Output of a DFT surrogate

1. CaPbGeO₄ (P2₁2₁2₁, orthorhombic), T/K = 300: ML-DFT (r2SCAN) isotope-pure lattice thermal conductivity (LTC) 1.49 W/(m·K)